Machine-learning estimates, not calculations

Ag on Hf's site next to interstitial Be in HfO2 in Pca21 was studied in ML-estimated HSE (remark: shallow levels aren't counted), where its (0/−) charge transition level above the VBM equals 1.35 eV.